{"compound": "BaSrPt", "space_group": "P4/nmm, No. 129", "method": "ML-r²SCAN", "fraction of incident sunlight absorbed by an opaque specimen [%]": 49.9}
{"compound": "CrZn2Al", "space_group": "P4/mmm, No. 123", "method": "ML-r²SCAN", "fraction of incident sunlight absorbed by an opaque specimen [%]": 43.0}
{"compound": "La4AgPS2", "space_group": "P2/m, No. 10", "method": "ML-r2SCAN+rVV10", "fraction of incident sunlight absorbed by an opaque specimen [%]": 54.6}
{"compound": "HfTaAl6", "space_group": "P4/mmm, No. 123", "method": "ML-r²SCAN", "fraction of incident sunlight absorbed by an opaque specimen [%]": 47.6}
{"compound": "La2Pt4AuSn3", "space_group": "P-4m2, No. 115", "method": "ML-r²SCAN", "fraction of incident sunlight absorbed by an opaque specimen [%]": 42.7}
{"compound": "Sc2Zr3Se6", "space_group": "C2/m, No. 12", "method": "ML-r2SCAN+rVV10", "fraction of incident sunlight absorbed by an opaque specimen [%]": 51.8}
{"compound": "LaYAu2Ga4", "space_group": "Amm2, No. 38", "method": "ML-r²SCAN", "fraction of incident sunlight absorbed by an opaque specimen [%]": 41.2}
{"compound": "Ba3NiCu8", "space_group": "R-3m, No. 166", "method": "ML-r²SCAN", "fraction of incident sunlight absorbed by an opaque specimen [%]": 40.5}
{"compound": "ordered Hf3.5Zr2Ti0.5V2Si5", "space_group": "P63/mcm, No. 193", "method": "ML-r²SCAN", "fraction of incident sunlight absorbed by an opaque specimen [%]": 46.1}
{"compound": "Sr3Mg4Zn3Rh2Au6", "space_group": "P63/mmc, No. 194", "method": "ML-r²SCAN", "fraction of incident sunlight absorbed by an opaque specimen [%]": 33.5}
{"compound": "Ca2O3AuAl4", "space_group": "P-4m2, No. 115", "method": "ML-r²SCAN", "fraction of incident sunlight absorbed by an opaque specimen [%]": 42.6}
{"compound": "CaLa3Al2", "space_group": "Pmc21, No. 26", "method": "ML-r²SCAN", "fraction of incident sunlight absorbed by an opaque specimen [%]": 39.3}